Estimates, from a fitted model

# ML-estimated energy gap [eV]; ML-estimated temperature of fusion [K]; ML-estimated enthalpy of formation [eV per atom]; ML-estimated CTE [10⁻⁶ K⁻¹]
Bi4MgSe7: 0.51 1100 -0.48 14.8
Al₅Ca₄SiS₁₂: 3.83 1400 -1.7 10.2
LiMn₁.₇Ti₀.₃O₄: 1.40 1500 -2.3 12.3
AgPrGeSe4: 1.76 1200 -1.0 12.1
GaAs₀.₈₉Sb₀.₁₁: 1.10 1300 -0.38 6.2
CH₆SmF₄N₃ (space group No. 160): 5.83 620 -1.5 23.2
Si2.1Ge0.9Ru2: 0.61 1700 -0.51 8.4
Sr₂Ni₀.₄₅V₂.₅₅Se₅O₁₈: 2.48 1100 -1.8 15.1
Ni₂ZnLaH₇: 1.81 930 -0.29 16.9
Rb₀.₉₄Cs₀.₀₆IBr₂: 2.27 550 -1.1 49.7
Zn₀.₄₉Ca₀.₅₁O: 4.38 1900 -2.5 12.8
ZnLa₂NaO₆: 3.83 1600 -2.6 16.0
Gd4HoSbS9: 1.91 1600 -1.9 13.2
SrCaScSi5N9: 4.48 2200 -1.5 5.4
Tm₆Mn₃Zn₄Sb₂O₂₄: 2.17 1700 -2.7 9.0
AlDy₃S₆ (space group No. 36): 2.99 1700 -2.1 10.9